junction between In0.75Al0.25As0.875Sb0.125 and In0.8125Al0.1875As (substrate: InP(001)) by ML-HSE06+SOC (remark: this method failed a lab check) => valence band discontinuity ΔEv (positive if higher in In0.75Al0.25As0.875Sb0.125) 0.16 eV
junction between Al0.6875Ga0.3125N and In0.125Al0.875N (substrate: GaN(10−10)) by ML-HSE06+SOC (remark: this method failed a lab check) => valence band discontinuity ΔEv (positive if higher in Al0.6875Ga0.3125N) 0.04 eV
junction between In0.4375Al0.5625As0.875P0.125 and GaAs0.3125P0.6875 (substrate: InP(110)) by ML-HSE06+SOC (remark: this method failed a lab check) => valence band discontinuity ΔEv (positive if higher in In0.4375Al0.5625As0.875P0.125) -0.30 eV
junction between In0.875Al0.125P and Si0.875Ge0.125 (substrate: GaAs(110)) by ML-HSE06+SOC (remark: this method failed a lab check) => valence band discontinuity ΔEv (positive if higher in In0.875Al0.125P) -0.30 eV